Surrogate-model predictions

P6/mmm LaGa2(10-11) on Cmmm BiTi8O7(010) | surrogate r²SCAN+rVV10 | interfacial work of separation 1.6 J m-2
ZnIn₂Te₄(100) (I4̄) grown on PbS(100) (Fm3̄m) | surrogate r²SCAN+rVV10 | interfacial work of separation 0.2 J m-2
Fm-3m KBr(100) on Fm-3m CaSe(100) | surrogate r²SCAN+rVV10 | interfacial work of separation 0.2 J m-2
ThCl₄(101) (I4₁/amd) grown on Li₃NbO₄(110) (I4̄3m) | surrogate r²SCAN+rVV10 | interfacial work of separation 0.9 J m-2
Fd-3m Ge(100) on Fm-3m MnSe(100) | surrogate r²SCAN+rVV10 | interfacial work of separation 1 J m-2
VP(101̄0) (P6₃/mmc) grown on Cs(100) (Im3̄m) | surrogate r²SCAN+rVV10 | interfacial work of separation 1.1 J m-2
HfGe₂(010) (Cmcm) grown on Sb₂S₃(100) (Pnma) | surrogate r²SCAN+rVV10 (remark: this method failed a lab check: work of separation) | interfacial work of separation 1.3 J m-2
CuMnAs(100) (P4/nmm) grown on BiI₃(0001) (R3̄) | surrogate r²SCAN+rVV10 (remark: this method failed a lab check: work of separation) | interfacial work of separation 0.7 J m-2
Sr(001) coating on Nb₂C(011̄2) | surrogate r²SCAN+rVV10 (remark: this method has passed no lab check, and failed one on pairs that react) | interfacial work of separation 1.5 J m-2
Fm-3m Ni(111) on P21/c MoO2(10-1) | surrogate r²SCAN+rVV10 | interfacial work of separation 1.8 J m-2
Li(111) (Im3̄m) grown on Al(100) (Fm3̄m) | surrogate r²SCAN+rVV10 | interfacial work of separation 1.8 J m-2
P63/mmc V2GaC(0001) on P-6m2 TaN(10-11) | surrogate r²SCAN+rVV10 | interfacial work of separation 4.5 J m-2
P63/mcm Y5Si3(0001) on Im-3m Li(111) | surrogate r²SCAN+rVV10 | interfacial work of separation 1.6 J m-2
Ag₂BaS₂(0001) (P3̄m1) grown on Bi₂Te₂Se(0001) (R3̄m) | surrogate r²SCAN+rVV10 | interfacial work of separation 0.6 J m-2
Pt₂Ge₃(100) (Pnma) grown on Ge(111) (Fd3̄m) | surrogate r²SCAN+rVV10 (remark: this method failed a lab check: work of separation) | interfacial work of separation 2.1 J m-2
Fm-3m Na2Se(110) on Pa-3 MgTe2(110) | surrogate r²SCAN+rVV10 | interfacial work of separation 0.9 J m-2